| formula | theory | Schottky barrier height for electrons [eV] |
|---|---|---|
| Pt3Sn(111) on TiO2-ended BaTiO3(001) (cubic perovskite structure) | ML-r2SCAN+rVV10 with HSE06 band edges | 0.40 |
| Y2O3(110) (bixbyite structure) with a Ba(110) overlayer | ML-r2SCAN+rVV10 with HSE06 band edges | 1.05 |
| CaF2(111) (fluorite structure) with a Ru(0001) overlayer | ML-r2SCAN+rVV10 with HSE06 band edges | 3.82 |
| Ga2O3(010) (β-gallia structure) with a TiAl(101) overlayer | ML-r2SCAN+rVV10 with HSE06 band edges | 0.39 |
| NaCl(001) (rock salt structure) with an Au(001) overlayer | ML-r2SCAN+rVV10 with HSE06 band edges | 3.48 |
| PbF2(111) (fluorite structure) with a Pt3Sn(111) overlayer | ML-r2SCAN+rVV10 with HSE06 band edges | 2.82 |
| Pt(111) on MgTiO3(10−14) (ilmenite structure) | ML-r2SCAN+rVV10 with HSE06 band edges | 1.90 |
| Li2SiO3(100) (lithium metasilicate structure) with an Al3Sc(111) overlayer | ML-r2SCAN+rVV10 with HSE06 band edges | 2.68 |
| YF3(001) (β-YF3 structure) with a Zr(0001) overlayer | ML-r2SCAN+rVV10 with HSE06 band edges | 3.10 |
| TiO2(001) (anatase structure) with a Be(0001) overlayer | ML-r2SCAN+rVV10 with HSE06 band edges | 0.16 |
| ZrO2(101) (tetragonal zirconia structure) with a K(110) overlayer | ML-r2SCAN+rVV10 with HSE06 band edges | 0.39 |
| Cu3Au(111) on LiCl(110) (rock salt structure) | ML-r2SCAN+rVV10 with HSE06 band edges | 4.08 |